non-crystalline (SiO$_{2}$)$_{0.6}$(MgO)$_{0.347}$(La$_{2}$O$_{3}$)$_{0.032}$(Sc$_{2}$O$_{3}$)$_{0.021}$
functional: ML-r2SCAN
remark: a learned potential made the glass
predicted gap with tail states: 4.33 eV

amorphous Ge16Te11Si7Se66
functional: ML-r2SCAN+D3
remark: a learned potential made the glass
predicted E$_{g}$ (without band tails): 1.65 eV

non-crystalline Zr$_{31}$Si$_{8}$Se$_{53}$S$_{8}$ (at.%)
functional: ML-HSE06
remark: a learned potential made the glass
predicted E$_{g}$ (without band tails): 2.45 eV

non-crystalline Si$_{0.94}$Sc$_{0.06}$O$_{1.155}$N$_{0.543}$
functional: ML-r2SCAN
remark: a learned potential made the glass
predicted gap with tail states: 3.28 eV

amorphous Si75Y12Mo9La4 oxide
functional: ML-r2SCAN
remark: a learned potential made the glass
predicted gap with tail states: 3.50 eV

amorphous Si54Ru28Ta18 oxide
functional: ML-r2SCAN
remark: a learned potential made the glass
predicted gap with tail states: 2.83 eV

non-crystalline Ge$_{12}$Si$_{18}$As$_{2}$Te$_{68}$ (at.%)
functional: ML-HSE06
remark: a learned potential made the glass
predicted E$_{g}$ (without band tails): 1.48 eV

amorphous Sr45Sb28La27 oxide
functional: ML-r2SCAN
remark: a learned potential made the glass
predicted gap with tail states: 3.35 eV

non-crystalline Ge$_{14}$As$_{39}$Te$_{41}$Se$_{6}$ (at.%)
functional: ML-r2SCAN+D3
remark: a learned potential made the glass
predicted E$_{g}$ (without band tails): 1.11 eV

non-crystalline Mg$_{0.59}$Ta$_{0.41}$O$_{1.175}$N$_{0.294}$
functional: ML-r2SCAN
remark: a learned potential made the glass
predicted gap with tail states: 3.08 eV

non-crystalline (SiO$_{2}$)$_{0.726}$(Ta$_{2}$O$_{5}$)$_{0.274}$
functional: ML-r2SCAN
remark: a learned potential made the glass
predicted gap with tail states: 4.04 eV

non-crystalline (SiO$_{2}$)$_{0.616}$(La$_{2}$O$_{3}$)$_{0.163}$(SrO)$_{0.221}$
functional: ML-r2SCAN
remark: a learned potential made the glass
predicted gap with tail states: 4.48 eV